Estimates only: a machine-learned model predicted what each named method would give, and no value below is a calculation or measurement. Some random noise has been added.

ML-estimated r2SCAN best-site segregation energy (interface minus semiconductor interior) for substitutional Sb located at the Ge(001)/VSi2 boundary (remark: an idealized interface): -1.07 eV.
This section concerns substitutional C sitting between the Ti film and the SiGe(001) surface (remark: an idealized interface), whose minimum segregation energy (interface minus semiconductor interior, at the most favourable site) in ML-estimated r2SCAN is about -1.2 eV.
In the case of the Nb/Si(110) interface with the Cl interstitial (remark: an idealized interface), the segregation energy (energy change on moving the dopant from inside the semiconductor to its most stable interface site) from ML-estimated r2SCAN is -2.9 eV.
For interstitial Ni at the boundary between SiGe(110) and a film of Cr3Si (remark: an idealized interface), we find the ML-estimated r2SCAN energy of segregation (dopant at the optimal interface site minus dopant in the semiconductor) to be -1.92 eV.
Estimated dopant segregation energy (positive if the dopant prefers the semiconductor interior to every interface site) for an extra Ru atom between lattice sites at the junction of Ru2Si and SiGe(110) (remark: an idealized interface) (ML-estimated r2SCAN): -2.4 eV.
In the case of an extra Sc atom between lattice sites at the buried interface of Co-covered Si(001) (remark: an idealized interface), the segregation energy (minimum dopant energy over interface sites minus its energy within the semiconductor) from ML-estimated r2SCAN is -3.2 eV.
For an extra C atom between lattice sites at an interface site in the amorphous Ta0.7Ga0.3O2.2/Si(001) stack (remark: an idealized interface; a learned potential made the glass), the dopant segregation energy at the ML-estimated r2SCAN level of theory is about -3.4 eV.
Result for one Nb atom in an interstitial position sitting between the Sb film and the Si(001) surface (remark: an idealized interface), ML-estimated r2SCAN level, dopant segregation energy (positive if the dopant prefers the semiconductor interior to every interface site): -0.7 eV.
[ML-estimated r2SCAN] The best-site segregation energy (interface minus semiconductor interior) for a substitutional Al atom at the interface that Si(111) forms with ScSi (CrB type) (remark: an idealized interface) is -1.0 eV.
The ML-estimated r2SCAN segregation energy per atom (most stable interface position minus a position inside the semiconductor) for a substitutional C atom at the interface of Bi on Ge(001) (remark: an idealized interface) is about 0.0 eV.
The ML-estimated r2SCAN data give the segregation energy (negative when the best interface site is more stable than a site inside the semiconductor) for the HfOs/Si(110) heterointerface hosting an extra Mn atom between lattice sites (remark: an idealized interface) as -2.9 eV.
The ML-estimated r2SCAN functional places the segregation energy per dopant atom for the amorphous SiO2/Ge(001) interface with a substitutional In atom (remark: an idealized interface; a learned potential made the glass) at -1.00 eV.
